compound  space group  functional  remark  result
Ca$_{8}$Cu$_{2}$O$_{11}$SrY  P4/mmm  ML-r2SCAN  probably metallic, and in good metals electrons carry most of the heat  minimum lattice thermal conductivity 1.45 W/(m·K)
Ba$_{2}$MoO$_{6}$Zr  I4/mmm  ML-r2SCAN+U shifted to the HSE06 gap  -  ordinary index n$_{o}$ at 589 nm (E ⊥ c) 2.36